ML-r²SCAN gives orthorhombic MgH4C4O6 (I222) an estimated energy band gap of 5.05 eV.
ML-r2SCAN+rVV10 gives a-Te26Zr12.2O32.1N29.6 (remark: a learned potential made the glass) a Young's modulus (Y) of 61 GPa.
an ML model of a dielectric-dependent hybrid + SOC gives the K0.5Ag0.5NbO3/YGa0.25Lu0.75O3 heterojunction grown on PrScO3(001) (remark: this method failed a lab check) a valence-band edge of K0.5Ag0.5NbO3 above that of YGa0.25Lu0.75O3 of 0.05 eV.
ML-r2SCAN+rVV10 gives orthorhombic K3NaCrTe6As3 (Amm2) a static εr of 13.6.